These calculated values have been blurred a little, so none is exact

At the approximate HSE06 hybrid DFT level, the vacancy-vacancy pair (V_{In}–V_{O}) in cubic indium oxide (remark: the host may rearrange around v_In–v_O(+3); the host may rearrange around v_In(+1)) shows a binding energy ((V_{In}-V_{O})^••• from V_{In}^• + V_{O}^••, isolated defects minus complex) of 0.61 eV.

At the approximate HSE06 hybrid DFT level, C on N's site next to O on N's site in wurtzite AlN (space group P63mc) shows a binding energy ((C_{N}-O_{N})^× from C_{N}′ + O_{N}^•, isolated defects minus complex) of 0.82 eV.

At the approximate HSE06 hybrid DFT level, Al on Ti's site next to La on Sr's site in tetragonal SrTiO3 (space group I4/mcm) (remark: sensitive to the host's soft mode; the perfect host can distort, which the reference lacks) shows a binding energy ((Al_{Ti}-La_{Sr})^× from Al_{Ti}′ + La_{Sr}^•, isolated defects minus complex) of 0.09 eV.

According to approximate HSE06 hybrid DFT, the germanium-oxygen pair (Ge_{Si}–O_{i}) in 4H-silicon carbide (space group P63mc) (remark: at or just beyond a band edge in HSE06) has a charge-state transition level (+2/+1) referenced to the VBM of -0.04 eV.

According to approximate HSE06 hybrid DFT, the hafnium-hafnium pair (Hf_{Ga}–Hf_{Ga}) in beta-gallium oxide has a binding energy (n-type limit, EF = Ec, isolated defects minus complex) of -0.51 eV.

According to approximate HSE06 hybrid DFT, the lutetium-fluorine pair (Lu_{Hf}–F_{i}) in m-hafnium oxide (remark: Lu_Hf–F_i(+1) can rearrange into a lower defect; the host may rearrange around Lu_Hf–F_i(+1); a lower state of Lu_Hf–F_i(+1) may be missing; Lu_Hf–F_i(0) can rearrange into a lower defect; the host may rearrange around Lu_Hf–F_i(0); Lu_Hf–F_i can rearrange into a lower defect) has a charge-state transition level (+1/0) referenced to the VBM of 0.52 eV.

At the approximate HSE06 hybrid DFT level, the chlorine-yttrium pair (Cl_{O}–Y_{Al}) in α-alumina (space group R-3c) shows a binding energy (neutral pair from neutral constituents, isolated defects minus complex) of 0.08 eV.

At the approximate HSE06 hybrid DFT level, Se on P's site next to a vacancy of In in zinc-blende InP (space group F-43m) (remark: Se_P–v_In can rearrange into a lower defect) shows a charge-state transition level (0/−1) referenced to the VBM of 0.35 eV.

At the approximate HSE06 hybrid DFT level, Ge_{i} diffusion in scandium oxide (space group Ia-3) (bixbyite, charge state +4) shows an energy barrier for three-dimensional migration of 1.51 eV.

At the approximate r2SCAN meta-GGA level, Li_{i} diffusion in zirconium silicate (space group I41/amd) (zircon-type, charge state +1) shows an energy barrier for migration along [0 0 1] of 0.03 eV.

According to approximate HSE06 hybrid DFT, the hydrogen-oxygen pair (H_{i}–O_{i}) in alpha-quartz silica (space group P3221) has a charge-state transition level (+1/0) referenced to the VBM of 2.18 eV.

According to approximate HSE06 hybrid DFT, Zn_{i} diffusion in titanium dioxide (space group P42/mnm) (rutile, charge state +2) has an energy barrier for migration along [0 0 1] of 0.11 eV.